Surrogate-model predictions for known or invented materials

Calculations on Cu (001)/TiO2 (101) (rutile structure) with ML-r²SCAN+rVV10 with HSE06 band edges yield an n-type Schottky barrier height of 0.42 eV.
With ML-r2SCAN, we obtain for the a-ZrO2–crystalline IrNi interface, with 4.5 interfacial O atoms per nm² (remark: a learned potential made the glass; this method failed a lab check) a WF_eff of 5.31 eV.
With ML-r²SCAN+rVV10, we obtain for the N1 O16 Sb4 V3 (111) surface (Cm) a γ_surf of 0.54 J m⁻².
Calculations on Cl6 Fr1 Nb1 (P6_3mc) with ML-r2SCAN yield an ion-clamped dielectric constant (r²SCAN) of 3.39.